Output of a DFT surrogate (not simulated directly):

InIrMgZr (No. 216), Sn_In / ML-DFT-HSE06 (remark: further charges may be stable) / (+/0) defect level above the top of the valence band 1.11 eV
amorphous Si51Sc43Al6 oxide / ML-r2SCAN+rVV10 (remark: a learned potential made the glass) / ρ 2.95 g/cm^3
Ca3La4Zn (No. 139), neutral V_Ca, Ca-rich / ML-DFT-r2SCAN / formation enthalpy 1.09 eV
InxSn1−xAs (x = 0.5625)/InxAl1−xP (x = 0.6875) interface grown on GaAs(110) / ML-HSE06 + spin-orbit coupling (remark: this method failed a lab check) / hole barrier from In0.5625Sn0.4375As into In0.6875Al0.3125P 0.98 eV
B6Mo2Sn2Ti7 (No. 12) / ML-DFT-r2SCAN / formation enthalpy -0.74 eV per atom
CoFe4NiO8 (No. 101), absolute temperature 300 K / ML-r2SCAN+U / kL (no isotope scattering) 23.1 W m⁻¹ K⁻¹
amorphous (SiO2)0.4(TiO2)0.38(ZrO2)0.22 / ML-r2SCAN+rVV10 (remark: a learned potential made the glass) / ρ 3.47 g/cm^3
MnP-type cobalt arsenide(001) surface / ML-DFT-r2SCAN / surface energy 1.17 J m⁻²